Machine-learning estimates, not calculations

surrogate HSE06 gives the Au_C substitutional defect as a nearest neighbour of the F_i defect in 4H-SiC in P63mc (remark: shallow levels aren't counted) a transition level above valence band (+2/+1) of 0.48 eV. ML-HSE06 gives Ba on Al's site next to interstitial F in α-Al2O3 (remark: shallow levels aren't counted) a (+2/+1) level measured from the valence band maximum of 0.45 eV.